ML-DFT (r2SCAN) gives the (111) face of ZnNi$_3$Al$_4$ intermetallic (P4/mmm) a work function φ of 4.51 eV.

ML-r²SCAN+rVV10 gives Y$_6$Ge$_2$Te$_3$CS$_2$ (C2/m) an unscreened plasma frequency of 1.92 eV.

ML-DFT (r2SCAN) gives the (10-11) face of FeRu intermetallic (P6$_3$/mmc) a surface energy of 2.61 J/m2.

ML-DFT (r2SCAN) predicts that Sc7Ga28Fe2Au3 (I4/mmm) has a bulk resistivity at room temperature of 43.9 micro-ohm cm.